Note: every value here is a machine-learned estimate of the named method's result; none was calculated or measured. Some random noise has been added.

Within surrogate HSE06, the E$_{bind}$ (neutral pair from neutral constituents, energy cost of separating the pair) for a pair made of a Ru dopant on a Ge site and a Li dopant on a Si site in zinc-blende Si$_{0.5}$Ge$_{0.5}$ (F$\bar{4}$3m, #216, atomically ordered alloy) comes to about 1.5 eV.
For a substitutional Pt dopant adjacent to a substitutional Li dopant in diamond cubic Si (Fd-3m), the E_bind (positive if bound) for neutral defects expected from surrogate HSE06 is 1.0 eV.
Density functional theory with surrogate HSE06 puts the binding energy (positive if they attract) (between neutral defects) for Na_{Ge}-B_{Ge} in α-germanium at about 0.6 eV.
The surrogate HSE06 prediction for the binding energy (positive if they attract) (between neutral defects) of an O–H defect pair (O_Ge–H_i) in diamond-cubic Ge is 1.63 eV.
The surrogate HSE06 number for the pairing energy (isolated defects minus complex) for neutral pair from neutral constituents of Ba on Ge's site next to interstitial C in diamond-cubic Ge (Fd-3m) is 1.6 eV.
The surrogate HSE06 number for the binding energy (neutral pair from neutral constituents, > 0 is attractive) of S on Ge's site next to vanadium on Ge's site in diamond-cubic Ge (Fd-3m) is about 1.44 eV.
